Estimates from a network trained on simulations for materials that may not exist

SmNiSi in I41md; ML-DFT-r2SCAN; absorption of a small sphere in water (400 to 700 nm): 25.8 μm²/μm³
Ho11Nd5O24 in C2; ML-r2SCAN and HSE06; strongest infrared line's intensity: 4159 km/mol